Values estimated by a neural network for real and hypothetical materials (not calculations)

## MnAlInS3 [Cmcm]
ML-r2SCAN results
electron band mass: 1.16 m₀

## BaCaGeP2 [P1], (10-1) surface, from the bulk band edges
ML-HSE06 results
E_vac − E_VBM: 3.24 eV

## (BF3)(AsF3) [No. 1], (210) facet
ML-r2SCAN+rVV10 results
E_surf: 0.16 J/m²

## F-43m ZnTe(111)B on I-42d CuGaS2(110)
ML-r2SCAN+rVV10 with HSE06 band edges results
ΔE_v (ZnTe relative to CuGaS2): 0.38 eV

## R-3m Ge4As2Te7(0001) on R-3m GeSb2Te4(0001)
ML-r2SCAN+rVV10 with HSE06 band edges results
ΔE_v (Ge4As2Te7 relative to GeSb2Te4): 0.15 eV

## face-centered cubic molybdenum, dilute solid solution of rhodium
ML-r2SCAN results
E_sol relative to the pure solute element: 0.37 eV

## NbPd5 [No. 65]
ML-HSE06 results
estimated VBM–CBM gap: 0.00 eV

## Co4Ge3Se5 [P42/mcm], (102) surface
ML-RPBE results
nitrogen adsorption energy calculated with the RPBE functional: 1.05 eV